# Estimates from a network trained on simulations for materials that may not exist (not first-principles results)

Nb(110) contact to ML α-In₂Se₃ (octahedral In down) by ML-r²SCAN+rVV10 with HSE06 band edges (remark: this method failed a lab check) -> Schottky barrier height for electrons 0.4 eV
InAs₀.₁₈₇₅P₀.₈₁₂₅–In₀.₈₁₂₅Al₀.₁₂₅Ga₀.₀₆₂₅As₀.₀₆₂₅P₀.₉₃₇₅ heterointerface, pseudomorphic on In₀.₅Al₀.₅As(001) by ML-HSE06 + SOC (remark: this method failed a lab check) -> Ev(InAs₀.₁₈₇₅P₀.₈₁₂₅) - Ev(In₀.₈₁₂₅Al₀.₁₂₅Ga₀.₀₆₂₅As₀.₀₆₂₅P₀.₉₃₇₅) 0.1 eV
orthorhombic CuInZrS₃ [Pnma, orthorhombic], S-site vacancy (VS), at the allowed chemical potentials that minimize its formation energy by ML-r²SCAN with HSE06 band edges (remark: further charges may be stable) -> defect formation enthalpy with the Fermi energy at midgap 1.8 eV
Pt(001) on B-ended TaB2(0001) (aluminium diboride structure) by ML-r²SCAN+rVV10 (remark: this method failed a lab check) -> W_sep 4.3 J/m2